Estimated by a model fitted to DFT

compound  method  remark  ideal work of separation [J/m²]
interface between Nb (110) and Ca-ended CaSnO3 (010)  surrogate r2SCAN+rVV10  this method failed a lab check: a work of adhesion's change between two substrates  1.66
I4/mmm NbGa3 (112)/Im-3m Mo (110) junction  surrogate r2SCAN+rVV10  -  4.44
C2/m CoGe (001)/F-43m GaSb (110) junction  surrogate r2SCAN+rVV10  this method failed a lab check: work of separation  1.94
P4/mmm MnIr (101)/C2/c Ta2O5 (110) junction  surrogate r2SCAN+rVV10  this method failed a lab check: work of separation  1.52